Estimated by a model fitted to DFT

## Cmce BaB2Se6(001) on Fddd Sc2Se3(001)
surrogate r²SCAN+rVV10 results
interface separation energy: 0.45 J m⁻²

## TaSi2(0001) (C40 type)/V(110) interface
surrogate r²SCAN+rVV10 results
remark: this method has passed no lab check, and failed one on pairs that react
work of interfacial separation per unit area: 5.54 J m⁻²

## KMgF3(110) (cubic perovskite type)/Na(110) interface
surrogate r²SCAN+rVV10 results
remark: this method failed a lab check: a work of adhesion's change between two substrates
work of interfacial separation per unit area: 0.39 J m⁻²

## Tl(0001) covered by V3Ge(100)
surrogate r²SCAN+rVV10 results
interface separation energy: 1.75 J m⁻²

## I4/m Hf5Te4(100) on Pm-3m NdCd(110)
surrogate r²SCAN+rVV10 results
interface separation energy: 1.22 J m⁻²

## R-3c LaAlO3(10-11) on P63mc BeO(0001)B
surrogate r²SCAN+rVV10 results
interface separation energy: 1.96 J m⁻²

## Zr(10-10) covered by Nb2AlC(10-10)
surrogate r²SCAN+rVV10 results
interface separation energy: 3.1 J m⁻²

## ferroelectric orthorhombic HfO2(210) covered by Ti3Ge(101)
surrogate r²SCAN+rVV10 results
remark: this method failed a lab check: work of separation
interface separation energy: 2.22 J m⁻²

## Ibam SiSe2(110) on P63mc GaN(10-10)
surrogate r²SCAN+rVV10 results
interface separation energy: 0.4 J m⁻²

## Cu2CdSiTe4(001) covered by CoSi(100)
surrogate r²SCAN+rVV10 results
remark: this method failed a lab check: work of separation
interface separation energy: 1.45 J m⁻²

## HfH2(101) covered by Cr3C2(101)
surrogate r²SCAN+rVV10 results
interface separation energy: 3.42 J m⁻²

## cubic HfO2(111) covered by Nb3Pt(111)
surrogate r²SCAN+rVV10 results
remark: this method failed a lab check: work of separation
interface separation energy: 2.03 J m⁻²